Properties predicted by machine learning (not calculations).

triclinic MgFe2KBr8 (space group P1) by ML-r2SCAN+U+rVV10 -> energy separation to the next valence band of the same spin 0.340 eV
rhombohedral Cu3NiO6H6F2 (space group R-3m) by ML-r2SCAN+U -> energy separation to the next valence band of the same spin 0.016 eV
monoclinic V3Ca2O8 (space group C2/m) by ML-r2SCAN+U -> energy separation to the next valence band of the same spin 0.053 eV
monoclinic WV4HfLa3O15 (space group C2) by ML-r2SCAN+U -> energy separation to the next valence band of the same spin 0.037 eV
VF2 (space group P63/m) by ML-r2SCAN+U -> energy separation to the next valence band of the same spin 0.004 eV
monoclinic cadmium chromium selenide (CdCr2Se4) (space group C2/m) by ML-r²SCAN -> energy separation to the next valence band of the same spin 0.120 eV
KMn2(PO4)3 (space group R-3c) by ML-r2SCAN+U -> energy separation to the next valence band of the same spin 0.007 eV
orthorhombic C8H12CoN2O4S (space group Pmc21) by ML-r2SCAN+rVV10 -> energy separation to the next valence band of the same spin 0.004 eV
Ni5GeO4(AlO3)2 (space group Pmc21) by ML-r2SCAN+U -> energy separation to the next valence band of the same spin 0.030 eV
monoclinic MoSrSiO5 (space group C2/c) by ML-r2SCAN+U -> energy separation to the next valence band of the same spin 0.005 eV
monoclinic NpBa2K3S6 (space group C2/m) by ML-r2SCAN+rVV10 -> energy separation to the next valence band of the same spin 0.209 eV
orthorhombic Mn2Co11O13 (space group Immm) by ML-r2SCAN+U -> energy separation to the next valence band of the same spin 0.019 eV
tetragonal MoHfBa2O6 (space group I4/mmm) by ML-r2SCAN+U -> energy separation to the next valence band of the same spin 0.021 eV
monoclinic MnMgP4O12 (space group C2) by ML-r2SCAN+U -> energy separation to the next valence band of the same spin 0.029 eV
monoclinic Ti3CrNaO8 (space group Cm) by ML-r2SCAN+U -> energy separation to the next valence band of the same spin 0.075 eV
Magnéli phase V6O11 by ML-r2SCAN+U -> energy separation to the next valence band of the same spin 0.032 eV
orthorhombic KCuO5P (space group Pna21) by ML-r2SCAN+U -> energy separation to the next valence band of the same spin 0.000 eV
monoclinic C8H12N6MnO6 (space group P21/c) by ML-r2SCAN+rVV10 -> energy separation to the next valence band of the same spin 0.011 eV
tetragonal RuCs2F6 (space group I4/mmm) by ML-r²SCAN -> energy separation to the next valence band of the same spin 0.784 eV
orthorhombic Ir2GaBa4O10 (space group Cmc21) by ML-r²SCAN -> energy separation to the next valence band of the same spin 0.004 eV
orthorhombic RbNpO5Ge (space group Pmn21) by ML-r²SCAN -> energy separation to the next valence band of the same spin 0.010 eV
monoclinic ULi2Tl2S4 (space group C2/m) by ML-r2SCAN+rVV10 -> energy separation to the next valence band of the same spin 0.235 eV
orthorhombic TiMnSr2O5 (space group Ima2) by ML-r2SCAN+U -> energy separation to the next valence band of the same spin 0.052 eV
trigonal Cu6Ga2CrLa3S12 (space group P3) by ML-r²SCAN -> energy separation to the next valence band of the same spin 0.013 eV